Estimates for ideal, clean interfaces

[ML-r2SCAN+rVV10] TiAl(101) on TaN-ended Ta2N(10−11) (ε-Fe2N structure) (remark: this method has passed no lab check, and failed one on pairs that react): work of separation = 3.1 J/m²
[ML-r2SCAN+rVV10] Fd-3m Fe3O4(100) on R-3m PtCoO2(0001): work of separation = 3.35 J/m²
[ML-r2SCAN+rVV10] I4₁/amd TbPO₄(110) with a P6/mmm TaB₂(101̄1) overlayer (remark: this method failed a lab check: work of separation): work of separation = 0.85 J/m²
[ML-r2SCAN+rVV10] Im-3m V(111) on F-43m BN(110) (remark: this method failed a lab check: work of separation): work of separation = 3.14 J/m²
[ML-r2SCAN+rVV10] Cmcm TiSi2(010) on Pca21 ZrO2(110) (remark: this method failed a lab check: work of separation): work of separation = 1.78 J/m²
[ML-r2SCAN+rVV10] Pm3̄m TbMg(100) with an Im3̄m Na(100) overlayer: work of separation = 0.88 J/m²
[ML-r2SCAN+rVV10] Ta(110)/diamond-structured C(110) interface (remark: this method failed its lab check): work of separation = 6.03 J/m²
[ML-r2SCAN+rVV10] R3̄m NaLuS₂(0001) with a P4/mmm MnAl(001) overlayer (remark: this method failed a lab check: work of separation): work of separation = 0.4 J/m²
[ML-r2SCAN+rVV10] Fd-3m YPt2(110) on Pnnm PtO2(010) (remark: this method failed a lab check: work of separation): work of separation = 4.81 J/m²
[ML-r2SCAN+rVV10] Pnma GeS(100) with a Pnma ThS₂(001) overlayer: work of separation = 0.44 J/m²
[ML-r2SCAN+rVV10] Pm3̄m BaSnO₃(110) with a P4/mmm TiAlN₂(110) [rock salt (100)] overlayer (remark: this method failed a lab check: work of separation): work of separation = 2.56 J/m²
[ML-r2SCAN+rVV10] P4/mbm KAlF₄(001) with a P4/mbm YB₄(001) overlayer (remark: this method failed a lab check: work of separation): work of separation = 1.27 J/m²
[ML-r2SCAN+rVV10] Fd3̄m Si(111) with a R3̄m Ti₈C₅(0001) overlayer (remark: this method failed a lab check: work of separation): work of separation = 4.14 J/m²
[ML-r2SCAN+rVV10] P3̄m1 HfSe₂(0001) with a Pnnm RuSb₂(110) overlayer: work of separation = 0.33 J/m²
[ML-r2SCAN+rVV10] Pm3̄m MgAu(110) with a P6₃/mmc Ti₃AlC₂(0001) overlayer: work of separation = 3.27 J/m²
[ML-r2SCAN+rVV10] C2/m TiO(001) on Fm-3m Ir(100): work of separation = 4.71 J/m²
[ML-r2SCAN+rVV10] P6₂22 TaGe₂(0001) with a R3̄m Sb(0001) overlayer: work of separation = 1.15 J/m²
[ML-r2SCAN+rVV10] Pm3̄m NbO(110) with a Fm3̄m Ni(111) overlayer: work of separation = 2.02 J/m²
[ML-r2SCAN+rVV10] TiAl(101)/SrMoO₃(110) interface (remark: this method has passed no lab check, and failed one on pairs that react): work of separation = 2.78 J/m²
[ML-r2SCAN+rVV10] P2₁3 RuSi(100) with a R3̄m CuAlO₂(112̄0) overlayer: work of separation = 1.43 J/m²
[ML-r2SCAN+rVV10] P6/mmm ScB₂(0001) with a Fm3̄m Al(110) overlayer: work of separation = 3.71 J/m²
[ML-r2SCAN+rVV10] P6/mmm YbSi2(11-21) on R-3m Ba3As2O8(01-15) (remark: this method failed a lab check: work of separation): work of separation = 1.07 J/m²
[ML-r2SCAN+rVV10] Pm-3m TmAu(110) on Pca21 HfO2(100) (remark: this method failed a lab check: work of separation): work of separation = 1.81 J/m²
[ML-r2SCAN+rVV10] P6₃mc BeO(0001)A with a Pm3̄m Cu₃Au(111) overlayer (remark: this method failed a lab check: work of separation): work of separation = 1.86 J/m²
[ML-r2SCAN+rVV10] R3̄m SrCN₂(112̄0) with a R3̄ MgTiO₃(011̄2) overlayer: work of separation = 0.98 J/m²
[ML-r2SCAN+rVV10] Pm3̄n V₃Sb(110) with an I4̄ Ni₃P(110) overlayer: work of separation = 4.67 J/m²
[ML-r2SCAN+rVV10] P4/mmm NbIr(110) with a Pnma NiSi(001) overlayer: work of separation = 4.56 J/m²
[ML-r2SCAN+rVV10] Fm3̄m PtIn₂(110) with an Im3̄m W(110) overlayer: work of separation = 3.7 J/m²
[ML-r2SCAN+rVV10] P2₁/m Ir₄Si₅(100) with a P6̄2m Pd₂Si(101̄0) overlayer: work of separation = 3.53 J/m²
[ML-r2SCAN+rVV10] F4̄3m ScNiSb(110) with a Fd3̄m ZrMo₂(110) overlayer (remark: this method failed a lab check: work of separation): work of separation = 3.02 J/m²
[ML-r2SCAN+rVV10] Im-3m Na(100) on Fm-3m CrN(100) (remark: this method failed a lab check: work of separation): work of separation = 0.97 J/m²
[ML-r2SCAN+rVV10] P4₂/n Nb₃Si(100) with a Pm3̄m Sc₃InN(100) overlayer: work of separation = 2.94 J/m²